Surrogate-model predictions

Within surrogate r2SCAN+rVV10, P21/m PbTi3O7(001) on I-42d CuPN2(110) is found to have a work of separation of 1.44 J m-2.
Within surrogate r2SCAN+rVV10, an YAg(110)/Sb$_{2}$Te$_{3}$(0001) junction (remark: this method failed a lab check: work of separation) is found to have a work of separation of 1.48 J m-2.
a Ta$_{2}$C(0001)/SrAl$_{4}$O$_{7}$(100) junction was studied in surrogate r2SCAN+rVV10 (remark: this method failed a lab check: work of separation), where its work of separation equals 1.84 J m-2.
a TmAu(110)/FeRh(110) junction was studied in surrogate r2SCAN+rVV10, where its work of separation equals 3.11 J m-2.